Surrogate-model predictions:

1. Cu₃Ga₅As₂Te₆ (No. 217): ML-r²SCAN+rVV10 density 5.8 g/cm³
2. Mg₈AuSn₂ (No. 71): ML-r2SCAN meta-GGA density 4.3 g/cm³